| Formula | Symmetry | Case | Functional | Remark | Result |
|---|---|---|---|---|---|
| Ti3RuTe6 | R-3, no. 148 | (0001) slab | ML-r2SCAN | - | workfunction 4.35 eV |
| Zn5Ni3O8 | R-3m | - | ML-r2SCAN | - | ΔH_f -1.43 eV/atom |
| MnGa4 | Im-3m, no. 229 | (321) slab | ML-r2SCAN | - | workfunction 4.18 eV |
| Ni5SiP | P4/mmm, no. 123 | (112) slab | an ML model of the study of adsorption in HSE06+D4 (starting from r2SCAN+rVV10's structures) | - | E_ads of CO (HSE06+D4) -2.19 eV |
| cubic ZrV2O7 | Pa-3, no. 205 | - | ML-r2SCAN | - | modulus of rigidity (G) 31.2 GPa |
| GaSb0.6875P0.3125/Ga0.5625Al0.4375As heterostructure grown on Ge(110) | - | - | ML-HSE06 with spin–orbit coupling | this method failed a lab check | ΔE_v (GaP0.3125Sb0.6875 relative to Al0.4375Ga0.5625As) 1.04 eV |
| ZrMo2O8 | P-3m1 | - | ML-r2SCAN | - | effective mass of electrons 0.99 m0 |
| Sb | R-3m | dilute Sc solute | ML-r2SCAN+rVV10 | - | solution enthalpy referenced to the pure solute element -0.68 eV |
| monolayer BiOCl on Cd(10-10) | - | - | ML-r2SCAN+rVV10 with HSE06 band edges | this method failed a lab check | barrier height Φ_Bn -0.29 eV |
| Ca4Mn3Sn2O14 | P2_1, no. 4 | (100) slab | ML-RPBE | - | CO adsorption energy (RPBE) -0.86 eV |
| Ba4LaTiTa3O15 | P3m1, no. 156 | - | ML-HSE06 | - | estimated E_gap 4.37 eV |
| Zr4Cu | I4/mmm, no. 139 | - | ML-r2SCAN | - | plasma frequency 3.82 eV |
| Ba3Ga2As4 | Pnnm, no. 58 | at 300 K | ML-r2SCAN | - | isotopically pure lattice thermal conductivity 1.40 W/(m K) |
| ZrTcSi | P-62m, no. 189 | (11-21) slab | an ML model of the study of adsorption in HSE06+D4 (starting from r2SCAN's structures) | - | HSE06+D4 adsorption energy of oxygen -2.36 eV |
| GeBi4S7 | P-3m1, no. 164 | vacant Bi site (Va_Bi) | ML-r2SCAN+rVV10 with HSE06 band edges | further charges may be stable | (0/−) level relative to the valence band maximum 0.31 eV |
| amorphous Sc0.65La0.35O0.782N0.479 | - | - | ML-r2SCAN with HSE06's shift | a learned potential made the glass; this method failed a lab check | estimated Tauc gap 3.19 eV |